Q: What does ML-r2SCAN meta-GGA give for Co2CuGe3 (space group Cmmm)?
A: The estimated energy gap is 0.00 eV.